Surrogate-model predictions

Crystal & Method & Remark & Result \\
\hline
film of monoclinic Sb₂AsS₂(201̄) on tetragonal CdSnAs₂(100) & estimated r2SCAN+rVV10 & - & work per unit area to separate the interface into two free surfaces 0.25 J/m^2 \\
film of tetragonal MnAl(201) on orthorhombic Cu₃Ge(001) & estimated r2SCAN+rVV10 & - & work per unit area to separate the interface into two free surfaces 2.61 J/m^2 \\
film of tetragonal TiAl(110) on monoclinic Pb₂O₃(101̄) & estimated r2SCAN+rVV10 & this method failed a lab check: work of separation & work per unit area to separate the interface into two free surfaces 4.58 J/m^2 \\
Pm-3m NdCd(110) on Fm-3m Co2FeAl(100) & estimated r2SCAN+rVV10 & - & work per unit area to separate the interface into two free surfaces 3.18 J/m^2 \\
SrVO₃(110) covered by Mo(110) & estimated r2SCAN+rVV10 & this method has passed no lab check, and failed one on pairs that react & reversible work per unit area to separate the interface into two free surfaces 2.33 J/m^2 \\
film of tetragonal TiAl(001) on orthorhombic Ta₅B₆(010) & estimated r2SCAN+rVV10 & - & work per unit area to separate the interface into two free surfaces 5.95 J/m^2 \\
film of tetragonal MgF₂(100) on tetragonal BiOF(001) & estimated r2SCAN+rVV10 & - & work per unit area to separate the interface into two free surfaces 0.62 J/m^2 \\
film of cubic DyH₂(111) on InSe(0001) [P6₃/mmc] & estimated r2SCAN+rVV10 & this method failed a lab check: work of separation & work per unit area to separate the interface into two free surfaces 0.76 J/m^2 \\